Values estimated by a neural network for real and hypothetical materials (not first-principles results).

ML-DFT (r2SCAN) predicts that BeNiCr2O5 in Pbam has a valence-band hole effective mass of 6 m₀.
ML-DFT (r2SCAN) predicts that Hf₈SiC₃N₁₆ in No. 164 has a valence-band hole effective mass of 1.4 m₀.
an ML model of a calculation of effective masses (r2SCAN on HSE06's structure, without spin-orbit coupling) gives YNbO₄ (yttrium niobate) in No. 52 a mean hole effective mass mh* of 3 m₀.
ML-r2SCAN+rVV10 predicts that C₂₀H₂₆CuN₄O₈ in No. 2 has a valence-band hole effective mass of 21 m₀.
ML-r2SCAN+U predicts that KCoH₃Fe₃O₆ in No. 62 has a valence-band hole effective mass of 15 m₀.
ML-r2SCAN+U gives Fe₄O₁₁Nb₂ in No. 13 a valence-band hole effective mass of 6 m₀.
ML-DFT (r2SCAN) predicts that ordered Ba₀.₅Ca₀.₅TiO₃ in No. 123 has a valence-band hole effective mass of 1.7 m₀.
ML-r2SCAN+U+rVV10 gives (NH₃OH)₂AsF₆·2H₂O in No. 14 a valence-band hole effective mass of 24 m₀.
ML-DFT (r2SCAN) predicts that Mo₂Zn₂Nb₂TiO₁₅ in No. 1 has a valence-band hole effective mass of 4 m₀.
ML-r2SCAN+rVV10 predicts that CsGeSbS₄ in No. 4 has a valence-band hole effective mass of 2.5 m₀.
ML-DFT (r2SCAN) gives NbTaMgSr₃O₉ in No. 2 a valence-band hole effective mass of 2.9 m₀.
ML-DFT (r2SCAN) predicts that NiBrF₅ in No. 2 has a valence-band hole effective mass of 6 m₀.
ML-r2SCAN+U gives CdOF₂ in No. 1 a valence-band hole effective mass of 10 m₀.
ML-DFT (r2SCAN) gives the cesium cadmium scandium oxide CsCdScO₃ in No. 63 a valence-band hole effective mass of 2.3 m₀.
ML-r2SCAN+U predicts that CaMn3O5 in P21/m has a valence-band hole effective mass of 3.1 m₀.
ML-DFT (r2SCAN) gives Y₂OSe₂ in No. 72 a valence-band hole effective mass of 0.5 m₀.
ML-DFT (r2SCAN) predicts that NaSO₄ in No. 62 has a valence-band hole effective mass of 11 m₀.
ML-r2SCAN+rVV10 predicts that PbGe₃S₄ in No. 114 has a valence-band hole effective mass of 0.7 m₀.
ML-DFT (r2SCAN) gives Rb2Ag(InF4)F2 in P1 a valence-band hole effective mass of 4 m₀.
ML-DFT (r2SCAN) gives CaBiGaO4 in Cmcm a valence-band hole effective mass of 1.1 m₀.
ML-DFT (r2SCAN) gives ZnRbSeF in No. 186 a valence-band hole effective mass of 1.2 m₀.
ML-r2SCAN+rVV10 gives Ag3(PF6)F2 in C222 a valence-band hole effective mass of 6 m₀.
ML-r2SCAN+rVV10 gives the rubidium indium sulfide RbIn₃S₅ in No. 10 a valence-band hole effective mass of 1.6 m₀.
ML-DFT (r2SCAN) predicts that MgCl₂ (magnesium chloride) in No. 60 has a valence-band hole effective mass of 2.7 m₀.
ML-r2SCAN+U predicts that UFr₂Cl₄F₂ in No. 2 has a valence-band hole effective mass of 31 m₀.
ML-DFT (r2SCAN) predicts that the potassium tin fluoride KSnF₄ in No. 2 has a valence-band hole effective mass of 4 m₀.
ML-r2SCAN+rVV10 predicts that SnZnTlKS₄ in No. 19 has a valence-band hole effective mass of 1.2 m₀.
ML-r2SCAN+U+rVV10 predicts that Mo₂V₂Ti₂Li₆O₁₅ in No. 160 has a mean hole effective mass mh* of 4 m₀.
ML-r2SCAN+rVV10 gives the cesium calcium uranium sulfide Cs₂Ca₂US₆ in No. 12 a valence-band hole effective mass of 2.5 m₀.
ML-r2SCAN+U gives CuGa2TiO6 in R3 a valence-band hole effective mass of 7 m₀.
ML-r2SCAN+rVV10 predicts that the rubidium yttrium bismuth sulfide Rb₃YBi₂S₆ in No. 12 has a valence-band hole effective mass of 1.2 m₀.
ML-HSE06+SOC predicts that BiNiO₃ (bismuth nickelate) in No. 14 has a valence-band hole effective mass of 2.6 m₀.